Learned estimates of DFT results for known or invented materials.

ML-r²SCAN+rVV10 run on GaTe monolayer/As (0001) finished: energy per unit area to separate the interface into unrelaxed slabs = 0.2 J/m2
ML-r²SCAN+rVV10 run on PdSe2 monolayer/Sn (101) finished: energy per unit area to separate the interface into unrelaxed slabs = 0.6 J/m2
ML-r²SCAN+rVV10 run on h-BN monolayer/Hf (0001) finished: energy per unit area to separate the interface into unrelaxed slabs = 1.5 J/m2
ML-r²SCAN+rVV10 run on monolayer WSe2 on Ru(0001) finished: energy per unit area to separate the interface into unrelaxed slabs = 1.3 J/m2
ML-r²SCAN+rVV10 run on HfSe2 monolayer/AuIn2 (111) finished: energy per unit area to separate the interface into unrelaxed slabs = 0.5 J/m2
ML-r²SCAN+rVV10 run on ZrS2 monolayer/Cd (10-10) finished: energy per unit area to separate the interface into unrelaxed slabs = 0.5 J/m2
ML-r²SCAN+rVV10 run on α-In2Se3 monolayer (tetrahedral In down)/TaN (100) finished: energy per unit area to separate the interface into unrelaxed slabs = 2.9 J/m2
ML-r²SCAN+rVV10 run on BiOCl monolayer/Os (0001) finished: energy per unit area to separate the interface into unrelaxed slabs = 0.5 J/m2
ML-r²SCAN+rVV10 run on ZrS3 monolayer/Pd (100) finished: energy per unit area to separate the interface into unrelaxed slabs = 2.3 J/m2
ML-r²SCAN+rVV10 run on MoSi2N4 monolayer/Pt (100) finished: energy per unit area to separate the interface into unrelaxed slabs = 0.6 J/m2
ML-r²SCAN+rVV10 run on SnO monolayer/CoSi2 (110) finished: energy per unit area to separate the interface into unrelaxed slabs = 1.4 J/m2
ML-r²SCAN+rVV10 run on MoSSe monolayer (Se side down)/Ni (100) finished: energy per unit area to separate the interface into unrelaxed slabs = 1.5 J/m2
ML-r²SCAN+rVV10 run on monolayer HfSe2 on VN(100) finished: energy per unit area to separate the interface into unrelaxed slabs = 0.6 J/m2
ML-r²SCAN+rVV10 run on HfS2 monolayer/Nb (110) finished: energy per unit area to separate the interface into unrelaxed slabs = 2.5 J/m2
ML-r²SCAN+rVV10 run on monolayer WSi2N4 on TiC(100) finished: energy per unit area to separate the interface into unrelaxed slabs = 0.4 J/m2
ML-r²SCAN+rVV10 run on monolayer α-In2Se3 (octahedral In down) on Re(0001) finished: energy per unit area to separate the interface into unrelaxed slabs = 2.9 J/m2
ML-r²SCAN+rVV10 run on WSi2N4 monolayer/Td-MoTe2 finished: energy per unit area to separate the interface into unrelaxed slabs = 0.3 J/m2
ML-r²SCAN+rVV10 run on SnS monolayer/Al (100) finished: energy per unit area to separate the interface into unrelaxed slabs = 0.5 J/m2
ML-r²SCAN+rVV10 run on BiOBr monolayer/NiTe2 finished: energy per unit area to separate the interface into unrelaxed slabs = 0.2 J/m2
ML-r²SCAN+rVV10 run on monolayer GaS on Sn(101) finished: energy per unit area to separate the interface into unrelaxed slabs = 0.3 J/m2
ML-r²SCAN+rVV10 run on ZrSe2 monolayer/Cd (0001) finished: energy per unit area to separate the interface into unrelaxed slabs = 0.6 J/m2
ML-r²SCAN+rVV10 run on MoSSe monolayer (Se side down)/Au (100) finished: energy per unit area to separate the interface into unrelaxed slabs = 0.7 J/m2
ML-r²SCAN+rVV10 run on WSe2 monolayer/RuO2 (110) finished: energy per unit area to separate the interface into unrelaxed slabs = 0.4 J/m2
ML-r²SCAN+rVV10 run on arsenene monolayer/Nb (110) finished: energy per unit area to separate the interface into unrelaxed slabs = 2.8 J/m2
ML-r²SCAN+rVV10 run on WSi2N4 monolayer/1T-TaSe2 finished: energy per unit area to separate the interface into unrelaxed slabs = 0.3 J/m2
ML-r²SCAN+rVV10 run on α-In2Se3 monolayer (tetrahedral In down)/RuO2 (110) finished: energy per unit area to separate the interface into unrelaxed slabs = 0.4 J/m2
ML-r²SCAN+rVV10 run on HfSe2 monolayer/Co (0001) finished: energy per unit area to separate the interface into unrelaxed slabs = 1.0 J/m2
ML-r²SCAN+rVV10 run on monolayer MoSe2 on CoSi2(111) finished: energy per unit area to separate the interface into unrelaxed slabs = 0.4 J/m2
ML-r²SCAN+rVV10 run on WSi2N4 monolayer/Sn (101) finished: energy per unit area to separate the interface into unrelaxed slabs = 0.3 J/m2
ML-r²SCAN+rVV10 run on ZrSe2 monolayer/PtTe finished: energy per unit area to separate the interface into unrelaxed slabs = 0.3 J/m2
ML-r²SCAN+rVV10 run on InSe monolayer/IrTe2 finished: energy per unit area to separate the interface into unrelaxed slabs = 0.3 J/m2
ML-r²SCAN+rVV10 run on monolayer GaS on Os(10-10) finished: energy per unit area to separate the interface into unrelaxed slabs = 1.3 J/m2